## Sr3InP3 (Cmce, #64), (201) surface plane, from the bulk band edges
ML-r2SCAN+rVV10 results
ionisation energy: 3.53 eV

## SrNb2O3(VO4)2 (R-3c, #167), (01-114) surface plane, from the bulk band edges
ML-HSE results
ionisation energy: 9.23 eV

## Sr3Pd4Pt2O15 (C222_1, #20), (110) surface plane, from the bulk band edges
ML-r²SCAN results
ionisation energy: 5.24 eV

## SrSi2O5 (C2/c), (100) surface, from the bulk band edges
ML-HSE results
ionisation energy: 7.50 eV

## C24H28Dy2O26 (P-1, #2), (001) surface plane, from the bulk band edges
ML-r2SCAN+rVV10 results
remark: 4f levels left out
ionisation energy: 6.19 eV

## BaSiN2 (Pnma), (100) surface, from the bulk band edges
ML-HSE results
ionisation energy: 2.68 eV

## SrSc2Te4 (Pnma, #62), (210) surface plane, from the bulk band edges
ML-HSE results
ionisation energy: 5.01 eV

## BaGeSiO5 (C2/c, #15), (011) surface plane, from the bulk band edges
ML-r²SCAN results
ionisation energy: 6.09 eV

## ZnSiN2 (Pna2_1, #33), (010) surface plane, from the bulk band edges
ML-HSE results
ionisation energy: 7.10 eV

## Mg2Ni3O8 (P-1, #2), (001) surface plane, from the bulk band edges
ML-HSE results
ionisation energy: 8.29 eV

## MgV2O6 (C2/m, #12), (131) surface plane, from the bulk band edges
ML-r²SCAN results
ionisation energy: 8.36 eV

## ilmenite-type CaSnO3, (10-14) surface plane, from the bulk band edges
ML-r²SCAN results
ionisation energy: 7.18 eV

## spinel ZnAl2Se4, (210) surface plane, from the bulk band edges
ML-r²SCAN results
ionisation energy: 6.51 eV

## Sc6WO12 (R-3, #148), (0001) surface plane, from the bulk band edges
ML-HSE results
ionisation energy: 7.73 eV

## Ga2Ti2O7 (C2/c, #15), (10-1) surface plane, from the bulk band edges
ML-HSE results
ionisation energy: 8.84 eV

## Bi2GaSe2BrCl4 (P-1), (010) surface, from the bulk band edges
ML-r2SCAN+rVV10 results
ionisation energy: 6.73 eV

## CaAlNbO5 (C2/c, #15), (110) surface plane, from the bulk band edges
ML-HSE results
ionisation energy: 7.62 eV

## Rb2PtBr4 (P4/mmm, #123), (111) surface plane, from the bulk band edges
ML-HSE results
ionisation energy: 6.48 eV

## Ta6Si2Hg3Bi2O25 (Cmce, #64), (311) surface plane, from the bulk band edges
ML-r²SCAN results
ionisation energy: 7.28 eV

## Cu2RuGeS4 (P-3m1, #164), (0001) surface plane, from the bulk band edges
ML-r²SCAN results
ionisation energy: 4.71 eV

## LiPr4AgO8 (Cmmm, #65), (010) surface plane, from the bulk band edges
ML-HSE results
remark: 4f levels left out
ionisation energy: 5.90 eV

## Sr7V4O17 (R-3m, #166), (01-12) surface plane, from the bulk band edges
ML-r²SCAN results
ionisation energy: 5.99 eV

## Ba4Mn3O10 (Cmce), (100) surface, from the bulk band edges
ML-r2SCAN+U results
ionisation energy: 5.65 eV

## Al2MoO6 (P4_2/mnm, #136), (101) surface plane, from the bulk band edges
ML-HSE results
ionisation energy: 7.70 eV